Estimates for ideal, clean interfaces

crystal  theory  remark  work of separation [J/m^2]
Ta<sub>2</sub>Se(001) (P4/nmm)/Ag<sub>2</sub>O<sub>3</sub>(010) (Fdd2)  estimated r²SCAN+rVV10  this method failed a lab check: work of separation  2
CaCd<sub>2</sub>P<sub>2</sub>(0001) (P-3m1)/Mg<sub>4</sub>Ta<sub>2</sub>O<sub>9</sub>(0001) (P-3c1)  estimated r²SCAN+rVV10  -  0.8
Cmcm YGe(001) on Pnnm Pd2B(101)  estimated r²SCAN+rVV10  -  2.5
NbIr<sub>3</sub>(110) (Pm-3m)/HfRu(100) (Pm-3m)  estimated r²SCAN+rVV10  -  5.7
Fd-3m HfMo2(111) on P-3m1 Ge2As2Te5(0001)  estimated r²SCAN+rVV10  this method failed a lab check: work of separation  3.3
SrAg<sub>5</sub>(11-21) (P6/mmm)/W<sub>5</sub>Si<sub>3</sub>(101) (I4/mcm)  estimated r²SCAN+rVV10  -  2.7
Sr<sub>2</sub>GeSe<sub>4</sub>(100) (Ama2)/AgGaTe<sub>2</sub>(110) (I-42d)  estimated r²SCAN+rVV10  -  0.4
P63/mmc InGaO3(0001) on R-3m KLaO2(0001)  estimated r²SCAN+rVV10  -  1
Nb(110) (Im-3m)/ZrRh<sub>3</sub>(110) (Pm-3m)  estimated r²SCAN+rVV10  -  5
TiAl(101) coating on Al<sub>2</sub>SiO<sub>5</sub>(001) (andalusite structure)  estimated r²SCAN+rVV10  this method failed a lab check: a work of adhesion's change between two substrates  1.3
MoO<sub>2</sub>(100) (P2<sub>1</sub>/c)/Be(10-10) (P6<sub>3</sub>/mmc)  estimated r²SCAN+rVV10  -  2.2
Ir(110) (Fm-3m)/PbTe(100) (Fm-3m)  estimated r²SCAN+rVV10  this method failed a lab check: work of separation  2.4
TaN(10-10) (P-62m)/LaOCl(001) (P4/nmm)  estimated r²SCAN+rVV10  this method failed a lab check: work of separation  0.8
SrSn(010) (Cmcm)/MgGeAs<sub>2</sub>(110) (I-42d)  estimated r²SCAN+rVV10  this method failed a lab check: work of separation  0.8
YbHg(110) (Pm-3m)/BaPbO<sub>3</sub>(001) (Imma)  estimated r²SCAN+rVV10  this method failed a lab check: work of separation  3.8
Fm-3m Rb2PtCl6(110) on F-43m NbFeSb(110)  estimated r²SCAN+rVV10  -  1.4
P4/mmm BaNb7O9(001) on Fddd TiSi2(010)  estimated r²SCAN+rVV10  -  1
C2/c Cu6Sn5(100) on Pm-3m KZnF3(110)  estimated r²SCAN+rVV10  this method failed a lab check: work of separation  0.5
NbO(110) (Pm-3m)/PrScO<sub>3</sub>(001) (Pnma)  estimated r²SCAN+rVV10  this method failed a lab check: work of separation  2.2
P-3m1 La2O3(0001) on I41/amd ThCl4(101)  estimated r²SCAN+rVV10  -  1
BeS(111)B (F-43m)/HfSiO<sub>4</sub>(100) (I4<sub>1</sub>/amd)  estimated r²SCAN+rVV10  -  1.2
Ir<sub>2</sub>P(100) (Fm-3m)/BP(100) (F-43m)  estimated r²SCAN+rVV10  this method failed a lab check: work of separation  5.7
Cu(111) (Fm-3m)/YSi(010) (Cmcm)  estimated r²SCAN+rVV10  -  2.4
Ba<sub>3</sub>TiS<sub>5</sub>(001) (I4/mcm)/RbN<sub>3</sub>(001) (I4/mcm)  estimated r²SCAN+rVV10  -  0.7
TaMoN(001) (P4/nmm)/Sr<sub>4</sub>As<sub>2</sub>O(001) (I4/mmm)  estimated r²SCAN+rVV10  this method failed a lab check: work of separation  0.8
LaOF(101) (P4/nmm)/Bi<sub>2</sub>Se<sub>3</sub>(0001) (R-3m)  estimated r²SCAN+rVV10  -  0.4
HgF<sub>2</sub>(111) (Fm-3m)/PbCl<sub>2</sub>(001) (Pnma)  estimated r²SCAN+rVV10  -  0.5
NbIr<sub>3</sub>(110) (Pm-3m)/CaSnO<sub>3</sub>(0001) (R-3)  estimated r²SCAN+rVV10  this method failed a lab check: work of separation  1.3
PrH<sub>2</sub>(111) (Fm-3m)/CuGaSe<sub>2</sub>(101) (I-42d)  estimated r²SCAN+rVV10  this method failed a lab check: work of separation  1.3
Fm-3m NbN(100) on Pnnm OsSb2(101)  estimated r²SCAN+rVV10  this method failed a lab check: work of separation  2.1
KLaO<sub>2</sub>(10-14) (R-3m)/GeTe(11-20) (R3m)  estimated r²SCAN+rVV10  -  0.5
Fm-3m ThN(100) on Fm-3m YH2(111)  estimated r²SCAN+rVV10  -  1.2